Compound; Method; Remark; Electron barrier [eV]
amorphous Si0.7Sc0.3O1.59N0.18 on monolayer WS2; ML-r2SCAN with hybrid band edges; "a learned potential made the glass; this method failed a lab check"; 2.25
a-Ti0.9Si0.1O2–Ga2AsSb interface; ML-r2SCAN with hybrid band edges; "a learned potential made the glass; this method failed a lab check"; 1.14
a-Al0.7In0.3O1.5–1L WSe2 interface; ML-r2SCAN with hybrid band edges; "a learned potential made the glass; this method failed a lab check"; -0.16
a-Ti0.8Zr0.2O2–Si3Ge interface; ML-r2SCAN with hybrid band edges; "a learned potential made the glass; this method failed a lab check"; 0.40